Surrogate-model predictions

The C_N-Ca_B pair in cubic BN was studied in ML-estimated HSE06, where its binding energy (positive if they attract) (C_N(+1) + Ca_B(+1) + h⁺ → C_N–Ca_B(+3)) equals 2.11 eV.

Zn_i with charge +2 in tetragonal ZrO2 was studied in ML-r2SCAN, where its migration barrier equals 1.75 eV.

Within surrogate HSE06, a nearest-neighbor pair of a Na_i interstitial and a Bi atom occupying a Si site in silicon is found to have a fixed-charge binding energy for Bi_Si(+1) + Na_i(+1) → Bi_Si–Na_i(+2) of -0.34 eV.

Within estimated HSE06, one Hf atom in place of a host Ga atom and Ge on the Ga sublattice side by side in wurtzite GaN is found to have a binding energy (positive if they attract) (Fermi level at the valence band's top) of -0.44 eV.

Cl on O's site next to interstitial F in β-Ga2O3 [C2/m] was studied in surrogate HSE06, where its binding energy associated with Cl_O(+1) + F_i(0) → Cl_O–F_i(+1) equals 0.27 eV.

Platinum migration by the interstitial mechanism in InP [F-43m] (zinc-blende, charge +2) was studied in estimated HSE06, where its migration enthalpy equals 1.05 eV.

The Al_Cd-V_Te complex in zinc-blende CdTe was studied in ML-estimated HSE06, where its energy gain upon Al_Cd(+1) + v_Te(+2) → Al_Cd–v_Te(+3) equals -0.7 eV.

Cl on S's site next to Mg on Mo's site in 2H-MoS2 [P63/mmc] was studied in ML-predicted HSE06, where its pair binding energy (Cl_S(0) + Mg_Mo(-3) → Cl_S–Mg_Mo(-3)) equals 1.25 eV.

Ta interstitial with charge 0 in GaAs (zinc-blende) was studied in ML-r2SCAN, where its migration barrier equals 1.64 eV.

One F atom in place of a host Ge atom and the Na_i defect on neighbouring sites in diamond-cubic Ge [Fd-3m] was studied in ML-HSE06 (remark: shallow levels aren't counted), where its +2/+1 charge-state transition energy above the VBM equals 0.17 eV.

Al on the B site next to a H interstitial in cubic BAs [F-43m] was studied in surrogate HSE06 (remark: shallow levels aren't counted), where its ε(+1/0) referenced to the valence band edge equals 0.83 eV.

The C_Al-In_Al pair in α-Al2O3 was studied in ML-HSE06 (remark: shallow levels aren't counted), where its energy of the -4/-5 transition above the valence band top equals 7.22 eV.

A defect pair of a F-on-O substitution and interstitial vanadium in α-quartz SiO₂ [P3₂21] was studied in estimated HSE06 (remark: shallow levels aren't counted), where its (-1/-2) charge transition level above the VBM equals 7.52 eV.

Se replacing an O atom beside a Ge_Ti substitution in anatase TiO2 was studied in ML-predicted HSE06 (remark: shallow levels aren't counted), where its transition level for +6/+4 relative to the VBM equals 1.35 eV.

Within estimated HSE06, the nearest-neighbour pair of the Na_Zn substitutional defect and a single Se vacancy in zinc-blende ZnSe [F-43m] (remark: shallow levels aren't counted) is found to have a +1/-1 thermodynamic level (from VBM) of 1.66 eV.

One Sr atom in place of a host Ga atom next to the Na-on-Ga substitution in 3C-GaP was studied in ML-predicted HSE06, where its binding energy (positive if they attract) (Na_Ga(-1) + Sr_Ga(-1) → Na_Ga–Sr_Ga(-2)) equals 0.06 eV.

Within surrogate HSE06, the complex formed by a lutetium-on-hafnium substitution and a vanadium interstitial defect in monoclinic hafnium dioxide [No. 14] is found to have a binding energy Eb (positive = bound) for Lu_Hf[1-] + vanadiumᵢ[2+] ⇌ (Lu_Hf–vanadiumᵢ)[1+] of 0.69 eV.

The 0 state of Mn in interstitial configuration in Cu2O [Pn-3m] (cuprite) was studied in ML-HSE06, where its migration barrier equals 0.55 eV.

Substitutional aluminum on the yttrium sublattice next to a W_Y substitution in cubic Y2O3 was studied in ML-estimated HSE06 (remark: shallow levels aren't counted), where its +3/+2 ionization level above the VBM equals 2.45 eV.

Within surrogate r2SCAN, Hf on interstitial sites in the +4 charge state in AlN [P63mc] (wurtzite) is found to have a long-range migration barrier of 1.9 eV.

Within surrogate r2SCAN, As migration by the interstitial mechanism in In2O3 [Ia-3] (bixbyite, charge +1) is found to have a diffusion barrier of 1.24 eV.

The Co_i defect and Y at a site normally held by Sn on neighbouring sites in α-SnO [P4/nmm] was studied in estimated HSE06, where its equilibrium binding energy at the conduction band's bottom equals -0.15 eV.

Y substituting Zn and migrating via a Zn vacancy, q = -1 in ZnS [F-43m] (zinc-blende) was studied in ML-estimated r2SCAN, where its migration barrier equals 1.57 eV.

Within ML-predicted HSE06, P on O's site next to Sc on Zn's site in B4 ZnO (remark: shallow levels aren't counted) is found to have an energy of the +2/+1 transition above the valence band top of 0.53 eV.